Estimates for ideal, clean interfaces

Compound; Functional; Remark; Interfacial work of separation [J m-2]
YH2 (110) [Fm-3m]/TiC (100) [Fm-3m]; ML-estimated r2SCAN+rVV10; -; 1.83
Fm-3m LaBi(100) on P63mc CdS(10-10); ML-estimated r2SCAN+rVV10; this method failed a lab check: work of separation; 0.79
Fm-3m Cu(111) on I4/mmm SnF4(001); ML-estimated r2SCAN+rVV10; this method failed a lab check: work of separation; 0.51
TiSb2 (101) [I4/mcm]/Fe2B (101) [I4/mcm]; ML-estimated r2SCAN+rVV10; -; 2.84
NbFeSb (110) [F-43m]/BiInO3 (010) [Pna21]; ML-estimated r2SCAN+rVV10; -; 2.37
V2AlC (0001) [P63/mmc]/Mo (111) [Im-3m]; ML-estimated r2SCAN+rVV10; -; 4.6
CaCN2 (01-12) [R-3m]/NaO (10-10) [P-62m]; ML-estimated r2SCAN+rVV10; -; 0.77
Pt(001) on TaN(001) (rock salt structure); ML-estimated r2SCAN+rVV10; this method has passed no lab check, and failed one on pairs that react; 4.51
MgCl2 (0001) [P-3m1]/GaN (0001)B [P63mc]; ML-estimated r2SCAN+rVV10; -; 0.26
P63/mmc LiO(0001) on P2/c InNbO4(010); ML-estimated r2SCAN+rVV10; -; 0.91
SrCN2 (01-12) [R-3m]/KErTe2 (10-14) [R-3m]; ML-estimated r2SCAN+rVV10; -; 0.48
TaSi2 (0001) [P6422]/Sr4P2O (101) [I4/mmm]; ML-estimated r2SCAN+rVV10; this method failed a lab check: work of separation; 1.46
Rh (110) [Fm-3m]/Pt (111) [Fm-3m]; ML-estimated r2SCAN+rVV10; -; 4.19
film of Pd (001) on IrO2 (101) (rutile structure); ML-estimated r2SCAN+rVV10; this method has passed no lab check, and failed one on pairs that react; 2.52
Pm-3m BaMoO3(111) on R-3m PdCoO2(0001); ML-estimated r2SCAN+rVV10; -; 5.22
I4/mmm TiH2(112) on Pnma MoGe2(001); ML-estimated r2SCAN+rVV10; -; 2.51